// TmCoSe3 (Pnma): ML-estimated formation enthalpy is -1.51 eV/atom
// Fe2VSi4 (Immm): ML-estimated hardness is 22 GPa